Compound & Space group & Method & Rms Fermi velocity [×10⁵ m/s] \\
\hline
RuRh2In4 & I4/mmm & ML-r2SCAN meta-GGA & 5.3 \\
Sc4Ru2PdIn & R-3m, No. 166 & ML-r2SCAN meta-GGA & 4.8 \\
VCuNi2W6 & P-3m1, No. 164 & ML-r2SCAN meta-GGA & 3.8 \\
Sc2Zn17 & R-3m & ML-r2SCAN meta-GGA & 6.6 \\
Y3Ni2Pd & P4/mmm & ML-r2SCAN meta-GGA & 6.1 \\
Sr4As2N & I4/mmm, No. 139 & ML-r2SCAN+rVV10 & 3.0 \\
HfNiRhCu & Pmmm & ML-r2SCAN meta-GGA & 5.3 \\
Ba3YTe4 & Cmmm, No. 65 & ML-r2SCAN+rVV10 & 6.2 \\